The ML-estimated energy gap of Nd4Ge0.8Pd0.2O8 is of order 2.42 electron volts. The ML-estimated energy gap of Ge0.7Si0.3Se is of order 1.45 electron volts. The ML-estimated energy gap of Al1.5Sc0.5O3 is of order 6.76 electron volts. The ML-estimated energy gap of ZnSb6S8I4 is of order 2.04 electron volts. The ML-estimated energy gap of AgNdTe2 is of order 1.03 electron volts. The ML-estimated energy gap of Ce10S19 is of order 0.49 electron volts. The ML-estimated energy gap of Er3Mg0.125Hg0.375SiS7 is of order 2.42 electron volts. The ML-estimated energy gap of Gd(GaS2)3 is of order 3.01 electron volts. The ML-estimated energy gap of YbYZnSb2O9 is of order 3.90 electron volts. The ML-estimated energy gap of Ca3.8Ba0.2Al6WS16 is of order 2.67 electron volts. The ML-estimated energy gap of SrLiCO3F is of order 6.77 electron volts.